Ge$_{42}$As$_{19}$Te$_{28}$Se$_{11}$ glass
functional: ML-r2SCAN+D3
remark: a learned potential made the glass
estimated band gap excluding tail states: 1.09 eV

amorphous Si82La13Ti5 oxide
functional: ML-DFT-r2SCAN
remark: a learned potential made the glass
estimated bandgap energy with band tails included: 3.86 eV

Al$_{0.6}$Si$_{0.4}$O$_{0.868}$N$_{0.555}$ glass
functional: ML-DFT-HSE06
remark: a learned potential made the glass
estimated bandgap energy with band tails included: 4.20 eV

Ge$_{26}$Sb$_{17}$Se$_{57}$ glass
functional: ML-DFT-HSE06
remark: a learned potential made the glass
estimated band gap excluding tail states: 1.94 eV

40Ta$_2$O$_5$-26.7La$_2$O$_3$-33.3SiO$_2$ glass (mol%)
functional: ML-DFT-HSE06
remark: a learned potential made the glass
estimated bandgap energy with band tails included: 5.08 eV

66.7SiO$_2$-24.7Al$_2$O$_3$-8.7Y$_2$O$_3$ glass (mol%)
functional: ML-DFT-r2SCAN
remark: a learned potential made the glass
estimated bandgap energy with band tails included: 4.59 eV

55.3SiO$_2$-13.5In$_2$O$_3$-27.1SrO-4.1Ta$_2$O$_5$ glass (mol%)
functional: ML-DFT-r2SCAN
remark: a learned potential made the glass
estimated bandgap energy with band tails included: 3.81 eV

amorphous Ta53Si47 oxide
functional: ML-DFT-HSE06
remark: a learned potential made the glass
estimated bandgap energy with band tails included: 5.03 eV

amorphous Si41Mg28Al22Ce9 oxide
functional: ML-DFT-HSE06
remark: a learned potential made the glass
estimated bandgap energy with band tails included: 4.92 eV

Ge$_{12}$Ga$_3$Te$_{85}$ glass
functional: ML-DFT-HSE06
remark: a learned potential made the glass
estimated band gap excluding tail states: 1.20 eV

Si$_{11}$Se$_{56}$Te$_{33}$ glass
functional: ML-DFT-HSE06
remark: a learned potential made the glass
estimated band gap excluding tail states: 1.74 eV

amorphous Ga6Si13S43Se38
functional: ML-r2SCAN+D3
remark: a learned potential made the glass
estimated band gap excluding tail states: 1.86 eV

Si$_{0.86}$Mg$_{0.14}$O$_{1.262}$N$_{0.399}$ glass
functional: ML-DFT-r2SCAN
remark: a learned potential made the glass
estimated bandgap energy with band tails included: 3.74 eV

Si$_6$As$_5$Se$_{89}$ glass
functional: ML-r2SCAN+D3
remark: a learned potential made the glass
estimated band gap excluding tail states: 1.70 eV

Si$_{0.53}$Al$_{0.35}$La$_{0.12}$O$_{0.901}$N$_{0.576}$ glass
functional: ML-DFT-HSE06
remark: a learned potential made the glass
estimated bandgap energy with band tails included: 4.26 eV

Sb$_{31}$As$_{13}$Te$_{56}$ glass
functional: ML-r2SCAN+D3
remark: a learned potential made the glass
estimated band gap excluding tail states: 0.96 eV